ML-r2SCAN predicts that EuPd2Si2 [I4/mmm] has a formation energy of -0.85 eV/atom.

ML-HSE06 gives Cs₂K₂OsO₄ [P1̄, #2] an estimated band gap of 2.06 eV.